Estimates for ideal, clean interfaces

{"compound": "Ag3Sn (001) (Pmmn) on ZrSi (010) (Cmcm)", "method": "ML-estimated r²SCAN+rVV10", "work of interfacial separation [J/m^2]": 1.69}
{"compound": "PtCoO2 (0001) (R-3m) on Rb2PbCl6 (111) (Fm-3m)", "method": "ML-estimated r²SCAN+rVV10", "remark": "this method failed a lab check: work of separation", "work of interfacial separation [J/m^2]": 2.08}
{"compound": "Bi2Te3 (0001) (R-3m) on KH (110) (Fm-3m)", "method": "ML-estimated r²SCAN+rVV10", "work of interfacial separation [J/m^2]": 0.31}
{"compound": "Ti2O (01-11) (P-3m1) on ScB2 (10-11) (P6/mmm)", "method": "ML-estimated r²SCAN+rVV10", "work of interfacial separation [J/m^2]": 2.91}